Source of all values: a machine-learned model estimating the named method's output, not calculations or measurements. Some random noise has been added.

In the ML-predicted HSE06 description of the first-neighbour pair formed by vanadium substituting for W and an extra C atom between lattice sites in WSe2 (P63/mmc), the neutral binding energy (referenced to the two isolated neutral defects, positive if pairing is favoured) is 0.8 eV.
Next is the 1NN complex of one Ag atom in an interstitial position with Sb substituting for S in bulk 2H-WS2, where ML-predicted HSE06 puts the pair dissociation energy (energy needed to split the neutral pair into isolated neutral defects) at 0.8 eV.
The entry for the nearest-neighbour pair of substitutional As and interstitial Ni in diamond (remark: all defects neutral) records the ML-predicted HSE06 defect-defect binding energy as 2.1 eV.
The table lists the ML-predicted HSE06 binding energy for a complex of the O_F substitutional defect and the As-on-F substitution at nearest-neighbour separation in fluorite CaF2 (remark: all defects neutral) as 2.50 eV.
With ML-predicted HSE06, the binding energy (neutral pair relative to its separate neutral parts, positive if bound) for the 1NN complex of a single vacancy with substitutional Nb in diamond is 8.55 eV.
The ML-predicted HSE06 value of the binding energy for the first-neighbour pair formed by the Pt_i defect and the In-on-Sn substitution in SnO (P4/nmm) (remark: all defects neutral) is 0.95 eV.
